Machine-learning estimates for possibly hypothetical materials (not calculations):

| crystal | theory | remark | result |
|---|---|---|---|
| a-(HfO2)0.682(Lu2O3)0.153(ZrO2)0.141(Ta2O5)0.024 | ML-r²SCAN with HSE06's shift | a learned potential made the glass; this method failed a lab check | estimated optical gap E_opt from Tauc extrapolation 5.2 eV |
| amorphous Zr70Ir27Ti3 | ML-r2SCAN | a learned potential made the glass | gravimetric density 9.5 g/cc |